IrInH6 (C2) by ML-r2SCAN+rVV10 → electron effective mass m* 0.68 m₀
Cr3Tl gate electrode on ZrO2, interfacial oxygen 2 nm⁻² by ML-r2SCAN (remark: a learned potential made the glass; this method failed a lab check) → metal gate effective work function 4.21 eV
Cu2O(111) surface (Fd-3m), from the bulk band edges by ML-r2SCAN → IP 5.03 eV
Y2MnSb4 (P-4m2) by ML-r2SCAN+rVV10 → Drude plasma frequency 4.22 eV
Sc4ZrRh(110) surface (C2/m) by ML-r2SCAN → E_surf 1.37 J m⁻²
Pb2VO(As2O7) (P21/c), (010)-oriented surface, from the bulk band edges by ML-r2SCAN+U → IP 5.87 eV
LaRh6Sn3Si (P-6m2) by ML-r2SCAN → incompressibility 171 GPa
F-43m GaN(100) on Pm-3m ScPt(110) by ML-r2SCAN+rVV10 (remark: this method failed a lab check) → interface separation energy 3.78 J m⁻²